Rough figures, taken from calculations and perturbed at random

The N_O-V_O complex in HfO2 (Pca21) was studied in approximate HSE06 (remark: a level of N_O–v_O may be missing), where its reaction energy gain for N_O(-1) + v_O(+2) → N_O–v_O(+1) equals 0.7 eV. The nearest-neighbour configuration of the O-on-N substitution and interstitial H in wurtzite AlN was studied in approximate HSE06, where its complex binding energy with E_F at the conduction band's bottom equals -0.04 eV. Within approximate HSE06, Pt in place of one Si atom paired with a C atom at an interstitial site in diamond cubic Si (remark: Pt_Si–C_i(0) can rearrange into a lower defect; the host may rearrange around Pt_Si–C_i(0); Pt_Si–C_i can rearrange into a lower defect) is found to have a binding energy in the neutral charge state of 1.54 eV. C on O's site next to La on Zr's site in HfZrO4 (Pc) (an ordered alloy) was studied in approximate HSE06 (remark: the host may rearrange around C_O–La_Zr(+3); the host may rearrange around C_O(+4)), where its energy released by the reaction C_O(+4) + La_Zr(-1) → C_O–La_Zr(+3) equals 1.07 eV. Within approximate HSE06, the Ga vacancy immediately neighbouring the Sn_Ga substitutional defect in α-GaN is found to have a binding energy (attraction positive) for Sn_Ga(+1) + v_Ga(-2) → Sn_Ga–v_Ga(-1) of 0.94 eV. The Al_Si-B_Si complex in α-quartz SiO2 was studied in approximate HSE06 (remark: the host may rearrange around Al_Si–B_Si(+1)), where its pair binding energy (Al_Si(0) + B_Si(+1) → Al_Si–B_Si(+1)) equals 1.09 eV. Within approximate HSE06, the Te-on-As substitution and Te on the As sublattice on neighbouring sites in CuAu-I ordered InGaAs2 (P-4m2) (an ordered alloy) is found to have a binding energy with the Fermi level at the valence band's top of -0.43 eV. Within approximate HSE06, a complex of oxygen in place of one arsenic atom and a vacancy on the gallium site in zinc-blende GaAs (F-43m) (remark: v_Ga can rearrange into a lower defect) is found to have a pair binding energy at total charge -2 of 2.14 eV. Sn substituting for In as a nearest neighbour of Sn substituting for In in crystalline InGaZnO4, with Ga and Zn ordered in rows was studied in approximate HSE06, where its binding energy, neutral complex from neutral partners equals -0.07 eV. N at a site normally held by O with substitutional Hf on the Al site as its nearest neighbour in theta-Al2O3 was studied in approximate HSE06, where its reaction energy gain for Hf_Al(+1) + N_O(0) → Hf_Al–N_O(+1) equals -0.09 eV. The Cl_C-O_i pair in 4H-SiC (P63mc) was studied in approximate HSE06, where its E_B (neutral) equals 2.92 eV. Within approximate HSE06, a single Be atom replacing Ga paired with C on the O sublattice at nearest-neighbour distance in β-Ga2O3 (C2/m) is found to have a binding energy (positive if they attract) (Be_Ga(-1) + C_O(0) → Be_Ga–C_O(-1)) of -0.99 eV. Within approximate HSE06, Te at a site normally held by P immediately neighbouring substitutional Mg on the Ga site in zinc-blende GaP is found to have an equilibrium binding energy at the valence band's top of 0.59 eV. The nearest-neighbour pair of an extra O atom between lattice sites and a single O interstitial in bixbyite In2O3 was studied in approximate HSE06, where its stabilization energy of the pair in O_i(+1) + O_i(+1) → O_i–O_i(+2) equals 0.17 eV. An extra O atom between lattice sites in the first coordination shell of one Mg atom in place of a host Si atom in β-Si3N4 was studied in approximate HSE06 (remark: Mg_Si–O_i can rearrange into a lower defect), where its pair binding energy at total charge -1 equals 1.49 eV. Ge on La's site next to Si on La's site in hexagonal La2O3 (P-3m1) was studied in approximate HSE06 (remark: some electrons of Ge_La–Si_La(-4) may be the host's own; Ge_La–Si_La(-4) may not be converged; the host may rearrange around Ge_La–Si_La(-4)), where its reaction energy gain for Ge_La(-3) + Si_La(-1) → Ge_La–Si_La(-4) equals -0.45 eV.